ML estimates for known or invented materials (not first-principles results)

| crystal | space group | system | method | remark | result |
|---|---|---|---|---|---|
| orthorhombic Pd$_{3}$As$_{2}$Si | Cmcm | - | ML-DFT (r2SCAN) | - | elastic stiffness constant C$_{12}$ 115 GPa |
| Sc5PSe4 | Immm | - | ML-DFT (r2SCAN) | - | Young's modulus of elasticity 130 GPa |
| monoclinic Rb$_{3}$Sb$_{2}$Br$_{9}$ | P2$_{1}$/c | Br vacancy defect | ML-DD-RSH-CAM | further charges may be stable | acceptor level (0/−) below E$_{c}$ 1.0 eV |
| Li8SiO6 | P63cm | - | ML-r2SCAN+rVV10 | - | volume per atom 8.7 A^3/atom |
| monoclinic LiNaZnTe$_{2}$ | C2/m | - | ML-r2SCAN+rVV10 shifted to the HSE06 gap | - | η$_{max}$ of an ideal 0.5 μm thick solar cell (direct transitions only) 12 % |
| rhombohedral AlTe | R-3m | - | ML-r2SCAN+rVV10 | - | electron effective mass along the c axis 0.5 mₑ |
| tetragonal VRhSb$_{2}$ | P4/nmm | - | ML-DFT (r2SCAN) | - | imaginary part of the dielectric constant due to interband transitions at 3 eV 16 |
| tetragonal FeCoPt$_{2}$ | P4/mmm | - | ML-DFT (r2SCAN) | - | vibrational contribution to the free energy at 600 K -163 meV per atom |
| Nd3ZnAlS7 | P63 | - | ML-DFT (r2SCAN) | - | elastic stiffness constant C$_{11}$ 112 GPa |
| tetragonal Sr$_{2}$Au$_{4}$Zn$_{3}$Sn | P-4m2 | - | ML-DFT (r2SCAN) | - | heat of formation with spin-orbit effects included -0.6 eV/atom |
| P4/mmm TiAlN2(001) [rock salt (100)] on Pm-3n Nb3Au(110) | - | - | ML-r2SCAN+rVV10 | - | work function difference (TiAlN$_{2}$ minus Nb$_{3}$Au) -2.6 eV |
| hexagonal Ti$_{3}$SiC$_{2}$ | P6$_{3}$/mmc | - | ML-DFT (r2SCAN) | - | reflectance at a wavelength of 450 nm 49 % |
| monoclinic ScTi$_{5}$ | C2/c | - | ML-DFT (r2SCAN) | - | average sound velocity 3.8 km s⁻¹ |
| Lu2RuO5 | I4/m | (210) surface | ML-DFT (r2SCAN) | - | estimated surface band gap 0.2 eV |
| orthorhombic Be$_{2}$ZrH$_{8}$ | Pnma | - | ML-r2SCAN shifted to the HSE06 gap | - | lowest photon energy with direct absorption coefficient α$_{dir}$ ≥ 10 μm⁻¹ 4.2 eV |
| monoclinic SrAgS$_{2}$ | P2$_{1}$/c | Sr vacancy defect, defect formation energy minimized over growth conditions | ML-r2SCAN with HSE06 band edges | further charges may be stable | defect formation energy ΔH$_{D}$,q (q = +1, E$_{F}$ = E$_{V}$) 2.1 eV |